Rough figures, taken from calculations and perturbed at random

α-Al2O3, P_i in charge state +5
functional: approximate r2SCAN
remark: r2SCAN's barrier changed by +0.91 eV from the smaller supercell to the larger, so it may not be converged in the cell's size
migration barrier (in all three dimensions): 3.57 eV

zircon, ZrSiO4, Y on the Zr site beside F in place of one O atom
functional: approximate HSE06
+1/0 level, VBM-referenced: 0.51 eV

HfSiO4 (I41/amd), interstitial Sn [+4], zircon-type
functional: approximate HSE06
diffusion barrier (along [0 0 1]): 1.54 eV

c-Si, Ge_Si substitution next to selenium at a silicon site
functional: approximate HSE06
ε(+1/0) − E_V: 1.29 eV

4H-SiC, C_i interstitial next to interstitial O
functional: approximate HSE06
+1/0 level, VBM-referenced: 2.8 eV

monoclinic ZrO2, Ca on Zr's site next to Nb on Zr's site
functional: approximate HSE06
binding energy (positive if they attract) (Ca_Zr(-2) + Nb_Zr(0) → Ca_Zr–Nb_Zr(-2)): 0.46 eV

SnO2, +1 state of O-site Cl with an adjacent O vacancy, rutile
functional: approximate HSE06
remark: The lowest form has the vacancy as far from the guest as the definition allows, so they may repel, and be kept together only by the definition
migration barrier (along [0 0 1]): 3.29 eV

monoclinic HfO2 (P21/c), complex of C in place of one O atom and a C atom occupying an O site
functional: approximate HSE06
remark: a level of C_O–C_O may be missing
defect-pair binding energy for C_O(0) + C_O(+1) → C_O–C_O(+1): 6.02 eV

AlAs (F-43m), Ag(i)^+1, zinc-blende
functional: approximate r2SCAN
migration barrier (in all three dimensions): 0.23 eV

orthorhombic Si2N2O, single P atom replacing Si in the first coordination shell of substitutional F on the O site
functional: approximate HSE06
remark: some electrons of F_O–P_Si(-4) may be the host's own; F_O–P_Si(-4) may not be converged
-2/-4 level relative to the VBM: 6.41 eV

wurtzite AlN (P63mc), Hf_Al-Ti_Al pair
functional: approximate HSE06
0/-1 charge-state transition energy above the VBM: 4.84 eV

rhombohedral LiTaO3, +3 state of mobile interstitial As
functional: approximate r2SCAN
migration barrier (in all three dimensions): 3.31 eV

bulk 2H-MoS2, vacancy left by a missing S atom next to a vacancy left by a missing S atom
functional: approximate HSE06
remark: v_S–v_S(-3) has its parts in two layers
-1/-3 level relative to the VBM: 0.57 eV

wurtzite GaN (P63mc), Sn occupying one Ga site in the first coordination shell of Zn at a site normally held by Ga
functional: approximate HSE06
charge-conserving binding energy for Sn_Ga(+1) + Zn_Ga(-1) → Sn_Ga–Zn_Ga(0): 0.14 eV

cubic BAs (F-43m), Be replacing a B atom next to a V_B vacancy
functional: approximate HSE06
transition level for -2/-3 relative to the VBM: 0.9 eV

zinc-blende ZnS, Ag_Zn substitutional defect in the first coordination shell of Cl substituting for S
functional: approximate HSE06
E(+1/0) − E_VBM: 0.32 eV

fluorite CaF2, Na in place of one Ca atom next to a F vacancy
functional: approximate HSE06
association energy for Na_Ca(0) + v_F(+1) → Na_Ca–v_F(+1): 0.06 eV

Hf0.5Zr0.5O2 in hafnia's polar orthorhombic form, with Hf and Zr in alternate (001) planes, nearest-neighbor pair of a Sr_Hf substitution and carbon substituting for oxygen
functional: approximate HSE06
thermodynamic charge transition level (0/-1) from the valence band: 3.53 eV

β-Ga2O3, C on O's site next to In on Ga's site
functional: approximate HSE06
equilibrium binding energy at mid-gap: -0.41 eV

litharge-type SnO, K interstitial [+1]
functional: approximate HSE06
kinetic barrier to long-range diffusion (within the (0 0 1) plane): 0.67 eV

ZnO, Mg_Zn bound to a nearest-neighbour Zn vacancy in the -2 charge state, wurtzite
functional: approximate r2SCAN
migration energy (within the (0 0 1) plane): 1.36 eV

GeO2 (P3121), interstitially diffusing Al in charge state +1, α-quartz
functional: approximate r2SCAN
hopping barrier for long-range diffusion (in all three dimensions): 2.38 eV

hexagonal La2O3, Si at a La site next to a missing O atom
functional: approximate HSE06
remark: the host may rearrange around Si_La–v_O(-3)
transition level below conduction band (-2/-3): 0.23 eV

MgO (Fm-3m), Li at a site normally held by Mg directly beside the Li-on-Mg substitution
functional: approximate HSE06
transition level above valence band (0/-1): 0.29 eV